monoclinic Mo3(OH)I5 (space group #15), temperature: 300
functional: ML-DFT (r2SCAN)
isotopically pure average lattice thermal conductivity at 300 K (r2SCAN, BTE): 1.45 W m⁻¹ K⁻¹

Fm-3m TaC(100) on F-43m InSb(100)
functional: ML-r²SCAN+rVV10 with HSE06 band edges
remark: this method failed a lab check
Schottky barrier height for electrons: -0.04 eV

amorphous Si94Mg6 oxynitride with 22% N
functional: ML-hybrid DFT (HSE06)
remark: a learned potential made the glass
estimated band gap E_g including band-tail states: 4.83 eV

amorphous Y40Hf37La23 oxynitride with 29% N
functional: ML-r²SCAN+rVV10
remark: a learned potential made the glass
modulus of elasticity: 108 GPa